# Predictions of a model fitted to DFT for known or invented materials (not first-principles results)

## LaAsO3(TeO3) [P-1]
ML-r2SCAN with spin–orbit coupling results
valence spin splitting coefficient α: 0.000 eV Å